# Estimates from a network trained on simulations for known or invented materials (not first-principles results)

[ML-r2SCAN] YbMgP24C4 (Imm2, orthorhombic), temperature: 300: directionally averaged lattice thermal conductivity κl at 300 K for a monoisotopic composition (Peierls–Boltzmann equation, r2SCAN) = 3.23 W m-1 K-1
[ML-r2SCAN] Zn3H9C12BrO9 (P4/mbm, tetragonal), 300 K: monoisotopic lattice thermal conductivity = 1.38 W m-1 K-1